A fitted model's guesses for real and hypothetical materials (not calculations):

ML-r²SCAN+rVV10 run on amorphous Hf46Y25Ta24La5 oxide (remark: a learned potential made the glass) finished: mass density (ρ) = 8.03 g cm⁻³
ML-r²SCAN+rVV10 run on 1L platinum diselenide in contact with Pt3Sn(111) finished: work of separation without relaxation = 1.20 J/m2
ML-r²SCAN with HSE06 band edges run on Ir2S3 (space group Pbcn), F-on-S substitution, growth conditions most conducive to defect formation (remark: further charges may be stable) finished: defect formation energy at mid-gap = 1.65 eV
ML-r²SCAN with HSE06 band edges run on CaPb3/α-Ga2O3(0001) (remark: this method failed a lab check) finished: electron injection barrier = 0.61 eV